orthorhombic Zr₈CoSn₂ (Amm2, No. 38) by ML-DFT-r2SCAN => plasma frequency 2.2 eV
tetragonal CoRh₄Ir₄ (I4/mmm, No. 139) by ML-DFT-r2SCAN => plasma frequency 5.1 eV
tetragonal Pd₆Au₂Sn (P4₂/mnm, No. 136) by ML-DFT-r2SCAN => plasma frequency 4.6 eV
orthorhombic SrAu₂Si₄ (Cmmm, No. 65) by ML-r2SCAN+rVV10 => plasma frequency 4.9 eV